Machine-learning estimates, not calculations

{"formula": "wurtzite AlN", "case": "complex of lanthanum in place of one aluminum atom and oxygen on the nitrogen site", "xc": "estimated HSE06", "remark": "shallow levels aren't counted", "ε(+1/-1) above the valence band maximum [eV]": 4.9}
{"formula": "β-Ga2O3", "sg": "C2/m", "case": "complex of B occupying one Ga site and the Mg-on-Ga substitution at nearest-neighbour separation", "xc": "ML-predicted HSE06", "remark": "shallow levels aren't counted", "position of the 0/-1 level above the VBM [eV]": 1.16}
{"formula": "zinc-blende ZnS", "case": "vacancy on the S site beside Sn substituting for Zn", "xc": "ML-HSE06", "remark": "shallow levels aren't counted", "transition level above valence band (+2/0) [eV]": 1.88}
{"formula": "hexagonal La2O3", "sg": "P-3m1", "case": "Ti at a site normally held by La adjacent to the La monovacancy", "xc": "estimated HSE06", "remark": "shallow levels aren't counted", "position of the +1/0 level above the VBM [eV]": 0.93}
{"formula": "alpha-quartz SiO2", "sg": "P3221", "case": "nearest-neighbor pair of a lithium atom at an interstitial site and arsenic at an oxygen site", "xc": "ML-predicted HSE06", "remark": "shallow levels aren't counted", "ε(+3/+2) referenced to the valence band edge [eV]": 0.58}
{"formula": "zinc-blende InP", "case": "nitrogen at a phosphorus site paired with antimony in place of one indium atom", "xc": "ML-HSE06", "remark": "shallow levels aren't counted", "(+2/+1) level measured from the valence band maximum [eV]": 0.53}
{"formula": "sapphire (Al2O3)", "case": "F on O's site next to Li on Al's site", "xc": "ML-predicted HSE06", "remark": "shallow levels aren't counted", "+1/0 level, VBM-referenced [eV]": 0.88}
{"formula": "rutile SnO2", "case": "C on O's site next to Mg on Sn's site", "xc": "ML-estimated HSE06", "remark": "shallow levels aren't counted", "location of ε(+4/+2) above the valence band edge [eV]": 1.58}
{"formula": "Hf0.5Zr0.5O2 in hafnia's polar orthorhombic form, with Hf and Zr in alternate (001) planes", "case": "Ag replacing a Zr atom paired with substitutional Ga on the Hf sublattice", "xc": "estimated HSE06", "remark": "shallow levels aren't counted", "0/-1 level, VBM-referenced [eV]": 1}
{"formula": "MgO", "sg": "Fm-3m", "case": "O vacancy as a nearest neighbour of Ni at an interstitial site", "xc": "surrogate HSE06", "remark": "shallow levels aren't counted", "transition level for +3/+2 relative to the VBM [eV]": 1.71}
{"formula": "quartz-type GeO2", "case": "N_O-Zr_Ge complex", "xc": "surrogate HSE06", "remark": "shallow levels aren't counted", "ε(+1/0) − E_V [eV]": 1.83}
{"formula": "bulk hexagonal BN", "case": "complex of substitutional As on the N sublattice and Mg substituting for B", "xc": "estimated HSE06", "remark": "shallow levels aren't counted", "thermodynamic charge transition level (0/-1) from the valence band [eV]": 3.5}
{"formula": "diamond (C)", "case": "complex of a single Pd atom replacing C and B at a site normally held by C at nearest-neighbour separation", "xc": "ML-HSE06", "remark": "shallow levels aren't counted", "0/-1 thermodynamic level (from VBM) [eV]": 2.75}
{"formula": "4H-SiC", "sg": "P63mc", "case": "Pt_Si-Ni_i complex", "xc": "ML-estimated HSE06", "remark": "shallow levels aren't counted", "location of ε(-1/-2) above the valence band edge [eV]": 2.58}
{"formula": "bulk 2H-MoS2", "case": "Ga_Mo-Ta_Mo complex", "xc": "ML-predicted HSE06", "remark": "shallow levels aren't counted", "ε(0/-1) above the valence band maximum [eV]": 0.12}
{"formula": "C-type Y2O3", "case": "complex of Be on the Y site and Ge replacing an Y atom", "xc": "ML-predicted HSE06", "remark": "shallow levels aren't counted", "energy of the -3/-4 transition above the valence band top [eV]": 5.57}